# Approximate values from a learned model for possibly hypothetical materials (not simulated directly)

We ran ML-DFT (r2SCAN) on Ta₂W₅Mo₅ (No. 12) and found that its longitudinal wave velocity is 5.49 km s⁻¹.